Predictions of a model fitted to DFT for possibly hypothetical materials.

We ran ML-HSE06 + spin-orbit coupling on In₀.₃₁₂₅Al₀.₆₈₇₅As₀.₃₇₅P₀.₆₂₅/GaAs, coherently strained to (001)-oriented InP (remark: this method failed a lab check) and found that its E_c(GaAs) - E_c(In₀.₃₁₂₅Al₀.₆₈₇₅As₀.₃₇₅P₀.₆₂₅) is -0.36 eV.